Estimated by a model fitted to DFT

With surrogate r²SCAN+rVV10, we obtain for a MnPd(101)/Hf(0001) stack a work of separation of 3.97 J/m². With surrogate r²SCAN+rVV10, we obtain for Pnma TiB(001) on Fm-3m CoO(100) (remark: this method failed a lab check: work of separation) a work of separation of 2.9 J/m². Calculations on Hf(0001) on HfSiO4(101) (zircon structure) with surrogate r²SCAN+rVV10 (remark: this method failed a lab check: a work of adhesion's change between two substrates) yield a work of separation of 1.97 J/m². Calculations on R-3m Y2C(10-14) on P-421c Pd4Se(001) with surrogate r²SCAN+rVV10 yield a work of separation of 3.94 J/m². Calculations on a Co₂MnSn(100)/KNbO₃(010) stack with surrogate r²SCAN+rVV10 (remark: this method failed a lab check: work of separation) yield a work of separation of 1.7 J/m². With surrogate r²SCAN+rVV10, we obtain for P42/mnm IrO2(100) on Pmmn RuB2(110) a work of separation of 3.41 J/m². Calculations on a ThNi₂(10-10)/Sc₂Te₃(001) stack with surrogate r²SCAN+rVV10 (remark: this method failed a lab check: work of separation) yield a work of separation of 2.21 J/m². With surrogate r²SCAN+rVV10, we obtain for a ZrTe(10-10)/Zr₅Al₃C(10-10) stack a work of separation of 1.71 J/m².